Estimates, from a fitted model

Columns: ML-estimated highest zone-center phonon frequency [THz]; ML-estimated shear modulus μ [gigapascals]; ML-estimated bulk modulus [GPa]; ML-estimated thermal conductivity k [W/(cm K)]
CaIr0.7Rh0.3O3 | 20.5 61 169 0.032
SrBiO(PO4) | 32.1 36 67 0.016
Y2Fe13 | 9.65 61 116 0.16
Hf4N5 | 20.3 140 231 0.053
GaSnTe (P63mc) | 7.61 17 31.4 0.061
Rb1.07Mn3Cu1.93O8 (P4332) | 20.3 45 112 0.030
Li2PtC2 | 55.6 36 70 0.09
CuAg(SeO4)2 | 27.9 16 37.8 0.022
BaErGeH (P3m1) | 24.3 30 45.3 0.018
DyBi2IS4 | 8.57 21 42.2 0.0059
Rb3Ga(SH)6 (R-3c) | 62.0 6.8 14.2 0.009
Ge6Cl4O2 (P21/c) | 19.9 11 16.1 0.015
Fe2.78Co0.05O4 | 19.2 74 206 0.10
AsCl4F | 19.4 4.2 7.4 0.011
Li3RhCl6 (P-31c) | 11.7 13 27.0 0.012
GdCrS3 | 11.1 51 100 0.019